crystal  space group  theory  bulk modulus K [GPa]
TiW5Re2  R-3m  ML-r2SCAN meta-GGA  308
Tm2Cu2Pb  Cmmm  ML-r2SCAN meta-GGA  79
Ho5NbSn2Bi4  Pbcm  ML-r²SCAN+rVV10  72
Sc8SeS3O24  Immm  ML-r²SCAN+U  146
TlIn2Y2O6(PO4)  R-3  ML-r²SCAN+rVV10  142
TlGaCo2P8  P31m  ML-r2SCAN meta-GGA  92
BaLaH2O7  P4212  ML-r²SCAN+U  56
La2OS2  Pnma  ML-r²SCAN+U  64